Machine-learning estimates, not calculations

Co(0001) on WB(112) (α-MoB structure) by ML-r2SCAN+rVV10 (remark: this method has passed no lab check, and failed one on pairs that react) -> work of separation 4.32 J/m²
OsP2 (001) with a Bi (0001) overlayer by ML-r2SCAN+rVV10 (remark: this method failed a lab check: work of separation) -> work of separation 1.05 J/m²
Ta2Si (101) with a ZrPtGe (100) overlayer by ML-r2SCAN+rVV10 -> work of separation 3.69 J/m²
NdAlO3 (10-14) with a NaAlF4 (010) overlayer by ML-r2SCAN+rVV10 -> work of separation 0.81 J/m²
CdTe (110) with a Be (10-11) overlayer by ML-r2SCAN+rVV10 (remark: this method failed a lab check: work of separation) -> work of separation 0.72 J/m²
K(110) on MgCO3(10−14) (calcite structure) by ML-r2SCAN+rVV10 (remark: this method failed a lab check: a work of adhesion's change between two substrates) -> work of separation 0.53 J/m²
Sr3GeO (100) with a W5Si3 (100) overlayer by ML-r2SCAN+rVV10 (remark: this method failed a lab check: work of separation) -> work of separation 1.48 J/m²
P63/mmc Ti(0001) on Pm-3m NdCd(111) by ML-r2SCAN+rVV10 -> work of separation 2.77 J/m²
ZnCN2 (100) with a BaI2 (001) overlayer by ML-r2SCAN+rVV10 -> work of separation 0.71 J/m²
Zr (0001)/SrF2 (110) (fluorite type) interface by ML-r2SCAN+rVV10 (remark: this method failed a lab check: a work of adhesion's change between two substrates) -> work of separation 0.89 J/m²
Fm-3m Al(111) on P63/mmc MnSb(10-10) by ML-r2SCAN+rVV10 -> work of separation 1.36 J/m²
YIr2 (111) with an Au (111) overlayer by ML-r2SCAN+rVV10 -> work of separation 3.35 J/m²